Predictions of a model fitted to DFT for known or invented materials

PrLaIn2O6 [R3, no. 146], at 300 K by ML-r2SCAN+U → isotopically pure lattice thermal conductivity 5 W/(m K)
Sr2CrNbO6 [P63/mmc, no. 194], at 300 K by ML-r2SCAN+U → isotopically pure lattice thermal conductivity 4 W/(m K)
TiMnO4 [Cmm2], temperature: 300 by ML-r²SCAN → mean lattice thermal conductivity with one isotope of each element at 300 K by the Boltzmann equation in r2SCAN 17 W/(m K)
Ti3WO8 [Pm, no. 6], at 300 K by ML-r2SCAN+U → isotopically pure lattice thermal conductivity 7 W/(m K)
FrIn(SeO4)2 [P-3], at 300 K by ML-r²SCAN → isotopically pure lattice thermal conductivity 1.1 W/(m K)
SrCuIrRuO6 [P-1, no. 2], at 300 K by ML-r²SCAN → isotopically pure lattice thermal conductivity 7 W/(m K)
Ba2OSe [Pmn21], at 300 K by ML-r2SCAN+rVV10 → isotopically pure lattice thermal conductivity 1.7 W/(m K)
Ga4GeSiAs4 [P3m1, no. 156] by ML-r²SCAN → mean lattice thermal conductivity with one isotope of each element at 300 K by the Boltzmann equation in r2SCAN 43 W/(m K)
Zn2Ge2As3P [C2, no. 5] by ML-r2SCAN+rVV10 → mean lattice thermal conductivity with one isotope of each element at 300 K by the Boltzmann equation in r2SCAN 21 W/(m K)
Ba4Sr2Ce3Cd6As12 [R-3m], at 300 K by ML-r²SCAN → isotopically pure lattice thermal conductivity 2.5 W/(m K)
Ga5P3Se3 [Pmm2, no. 25] by ML-r2SCAN+rVV10 → mean lattice thermal conductivity with one isotope of each element at 300 K by the Boltzmann equation in r2SCAN 13 W/(m K)
H2SiCO [Pnma] by ML-r²SCAN → mean lattice thermal conductivity with one isotope of each element at 300 K by the Boltzmann equation in r2SCAN 13 W/(m K)